Within ML-r2SCAN meta-GGA, MgTi2Al3 (Cmmm) is found to have an incompressibility of 99 GPa.